Machine-learning estimates for possibly hypothetical materials (not calculations).

| formula | space group | method | bare intraband plasma frequency ħω_p [eV] |
|---|---|---|---|
| SrCa5ZrNbAl6 | P4/mmm, no. 123 | ML-DFT-r2SCAN | 2.77 |
| Mn5Cu3Ag6O3F25 | P-6m2, no. 187 | ML-r²SCAN+U | 0.93 |
| Ti4N2AsSe | P-6m2, no. 187 | ML-DFT-r2SCAN | 3.66 |
| Ga4InAl3 | P4/mmm | ML-DFT-r2SCAN | 9.97 |
| Pd5SbAs | P4/mmm, no. 123 | ML-DFT-r2SCAN | 4.79 |
| YZr4Fe5 | P4/mmm, no. 123 | ML-DFT-r2SCAN | 3.60 |
| Zr6PtIn | Pm-3, no. 200 | ML-DFT-r2SCAN | 3.37 |
| Y3MgPd2 | P4/mmm | ML-DFT-r2SCAN | 4.55 |
| ErAl7Zn7Au15 | P4/mmm, no. 123 | ML-DFT-r2SCAN | 6.82 |
| W3Ir3La4 | Amm2, no. 38 | ML-DFT-r2SCAN | 2.48 |
| Y4Ga3Co2B3 | P-42m | ML-DFT-r2SCAN | 2.06 |
| ZrAlGe | Cmcm, no. 63 | ML-DFT-r2SCAN | 4.64 |
| GaPt4Al5 | P4/mmm | ML-DFT-r2SCAN | 6.71 |
| Pa2NbSe4 | Cmmm | ML-DFT-r2SCAN | 2.23 |
| Mg10Ti5Zn2GaIr12 | R-3m | ML-DFT-r2SCAN | 3.20 |
| Ca2MnFe4P3O5 | R-3, no. 148 | ML-DFT-r2SCAN | 1.33 |
| ZrTi2Pt | Immm, no. 71 | ML-DFT-r2SCAN | 3.93 |
| YRuZnN | P4/nmm, no. 129 | ML-DFT-r2SCAN | 4.62 |
| LaRhCu | Imma, no. 74 | ML-DFT-r2SCAN | 3.40 |
| Ba3Mg3N | Fd-3m, no. 227 | ML-DFT-r2SCAN | 1.97 |
| Ca19In2Sn2Au6 | R-3m, no. 166 | ML-DFT-r2SCAN | 1.71 |
| Ru2ZrIn | Fm-3m, no. 225 | ML-DFT-r2SCAN | 4.36 |
| PbCa2LaS4 | P2/m, no. 10 | ML-r²SCAN+rVV10 | 2.83 |
| Ca3TaNb3N8 | R-3m, no. 166 | ML-DFT-r2SCAN | 3.57 |